Estimated by a model fitted to DFT

MoP2(010)/WSi2(001) by surrogate r2SCAN+rVV10 → separation work 2.23 J/m2
RbLaO2(10-14)/Ba3GeO(010) by surrogate r2SCAN+rVV10 → separation work 0.66 J/m2
Fm-3m TaC(100) on Pm-3m HoTl(110) by surrogate r2SCAN+rVV10 → separation work 2.12 J/m2
Pt3Te4(0001)/TiGe2(010) by surrogate r2SCAN+rVV10 → separation work 0.81 J/m2
Sb2S3(100)/Ba2ZrS4(001) by surrogate r2SCAN+rVV10 → separation work 0.36 J/m2
Li2S(110)/Na2HgO2(110) by surrogate r2SCAN+rVV10 → separation work 0.6 J/m2
MnP-type IrSi(011) with a Hf(0001) overlayer by surrogate r2SCAN+rVV10 (remark: this method has passed no lab check, and failed one on pairs that react) → ideal work of separation (W_sep) 4.4 J/m2
CoGa3(100)/MnPt(001) by surrogate r2SCAN+rVV10 → separation work 3.45 J/m2
Ga2Se3(010)/CaTiO3(100) by surrogate r2SCAN+rVV10 → separation work 1.02 J/m2
TiAl3(001)/Ba3TiS5(001) by surrogate r2SCAN+rVV10 (remark: this method failed a lab check: work of separation) → separation work 1.14 J/m2
RuSb2(110)/CaGe2O5(100) by surrogate r2SCAN+rVV10 → separation work 0.54 J/m2
TiSi2(001) (Cmcm)/Pd(110) by surrogate r2SCAN+rVV10 → separation work 4.49 J/m2
ScTe(10-10)/ZrTe5(010) by surrogate r2SCAN+rVV10 → separation work 0.48 J/m2
Cmcm ZrGe2(010) on R-3 ZnTiO3(0001) by surrogate r2SCAN+rVV10 (remark: this method failed a lab check: work of separation) → separation work 1.41 J/m2
PtSi(101)/Nb3Au(110) by surrogate r2SCAN+rVV10 → separation work 4.28 J/m2
R-3m RbTbSe2(10-14) on Fm-3m PbTe(110) by surrogate r2SCAN+rVV10 → separation work 0.43 J/m2